Estimates for ideal, clean interfaces

compound & theory & remark & work of separation [J/m²] \\
\hline
Pm-3m TbHg(111) on Fm-3m KF(100) & surrogate r2SCAN+rVV10 & this method failed a lab check: work of separation & 0.56 \\
Fm-3m ZrC(100) on Pm-3m FeNi3(100) & surrogate r2SCAN+rVV10 & - & 3.18 \\
film of Fe(110) on WO$_{2}$(111) & surrogate r2SCAN+rVV10 & this method has passed no lab check, and failed one on pairs that react & 2.58 \\
monoclinic CoGe(100)/hcp Os(0001) & surrogate r2SCAN+rVV10 & - & 4 \\
P-3m1 SrZn2P2(0001) on Pm-3m BaSnO3(100) & surrogate r2SCAN+rVV10 & - & 1 \\
P63/mmc Hf3Al3C5(0001) on P63/mcm Y5Ge3(10-10) & surrogate r2SCAN+rVV10 & - & 2.68 \\
tetragonal Nb$_{4}$N$_{5}$(100)/fcc Al(100) & surrogate r2SCAN+rVV10 & - & 1.95 \\
P63/mmc Mg(0001) on Fm-3m YP(100) & surrogate r2SCAN+rVV10 & - & 0.92 \\